Estimates from a network trained on simulations for possibly hypothetical materials (not simulated directly)

1. amorphous SiAlCaZrOxNy (Si:Al:Ca:Zr = 56:32:7:5, O:N = 52:48): ML-r2SCAN+rVV10 (remark: a learned potential made the glass) mean bond distance 1.857 Å
2. amorphous Zr0.47Lu0.37Y0.16O1.735: ML-r2SCAN+rVV10 (remark: a learned potential made the glass) mean bond distance 2.197 Å
3. amorphous Hf0.62Al0.21Zr0.17O1.895: ML-r2SCAN+rVV10 (remark: a learned potential made the glass) mean bond distance 2.064 Å
4. amorphous Al59Lu22Mg14La5 oxide: ML-r2SCAN+rVV10 (remark: a learned potential made the glass) mean bond distance 1.999 Å
5. amorphous Sn0.49In0.28Ga0.23O1.74: ML-r2SCAN+rVV10 (remark: a learned potential made the glass) mean bond distance 2.061 Å
6. amorphous Ta37Fe55Ni8: ML-DFT-r2SCAN (remark: a learned potential made the glass) mean bond distance 2.715 Å
7. amorphous Y0.57Mg0.43O1.285: ML-r2SCAN+rVV10 (remark: a learned potential made the glass) mean bond distance 2.192 Å
8. amorphous Ti0.57La0.43O1.785: ML-r2SCAN+rVV10 (remark: a learned potential made the glass) mean bond distance 2.232 Å
9. amorphous Fe0.69Ni0.07Si0.1P0.14: ML-DFT-r2SCAN (remark: a learned potential made the glass) mean bond distance 2.555 Å
10. amorphous B0.5Si0.43Ba0.07O1.68: ML-r2SCAN+rVV10 (remark: a learned potential made the glass) mean bond distance 1.682 Å
11. amorphous Zr0.52Ta0.36Ba0.12O2.06: ML-r2SCAN+rVV10 (remark: a learned potential made the glass) mean bond distance 2.197 Å
12. amorphous Zn0.64In0.21Ga0.15O1.18: ML-r2SCAN+rVV10 (remark: a learned potential made the glass) mean bond distance 2.013 Å